Properties predicted by machine learning.

B1 AlN(100) slab
functional: ML-r2SCAN
valence band maximum below the vacuum level: 4.8 eV

BeS(011) slab (Ibam)
functional: ML-r2SCAN
valence band maximum below the vacuum level: 6.8 eV

Gd₄Sn₃O₁₂(010) slab (P1̄)
functional: ML-r2SCAN
valence band maximum below the vacuum level: 5.7 eV

Ac₂SiP₂O₂(310) slab (Ibam)
functional: ML-r2SCAN
valence band maximum below the vacuum level: 3.8 eV

GeSbO₃(AsO₄) (P2₁), (001)-oriented surface
functional: ML-r2SCAN
valence band maximum below the vacuum level: 8.9 eV

NdCrOS2 (C2/m), (20-1) surface
functional: ML-r2SCAN
remark: 4f levels left out
valence band maximum below the vacuum level: 5.1 eV

CuMoO₄(101̄) slab (P1̄)
functional: ML-r2SCAN+U+rVV10
valence band maximum below the vacuum level: 7.6 eV

LaHO(001) slab (P4/nmm)
functional: ML-r2SCAN
valence band maximum below the vacuum level: 5.5 eV